Estimated by a model fitted to DFT

Compound & Functional & Work of separation (WoS) [J m⁻²] \\
\hline
P63/mmc Ti(10-10) on I4/mmm HfH2(101) & surrogate r2SCAN+rVV10 & 3.4 \\
TaN (11-20) (P-62m)/hexagonal TaS2 (0001) interface & surrogate r2SCAN+rVV10 & 0.45 \\